Machine-learning estimates, not calculations

According to estimated r2SCAN+rVV10, tetragonal LuPO4 (100) on cubic GaSb (110) has a work of separation of 0.62 J/m². At the estimated r2SCAN+rVV10 level, fcc Au (100) on cubic CaO (100) (remark: this method failed a lab check: work of separation) shows a work of separation of 0.9 J/m². At the estimated r2SCAN+rVV10 level, L12 CuAu3 (100) on cubic V3Si (100) shows a work of separation of 3.82 J/m². At the estimated r2SCAN+rVV10 level, orthorhombic BaPd (111) on orthorhombic In4Se3 (100) (remark: this method failed a lab check: work of separation) shows a work of separation of 1.47 J/m². At the estimated r2SCAN+rVV10 level, R-3m NaHF2(11-20) on P63/mmc WSe2(0001) shows a work of separation of 0.26 J/m². At the estimated r2SCAN+rVV10 level, I4/mmm WSi2(001) on I-42d AgInTe2(110) (remark: this method failed a lab check: work of separation) shows a work of separation of 1.19 J/m². According to estimated r2SCAN+rVV10, Chevrel-phase Mo3Te4 (10-11) on cubic Lu2Ti2O7 (100) (remark: this method failed a lab check: work of separation) has a work of separation of 0.92 J/m². At the estimated r2SCAN+rVV10 level, rutile RuO2 (100) on orthorhombic Nb5B6 (010) shows a work of separation of 4.99 J/m².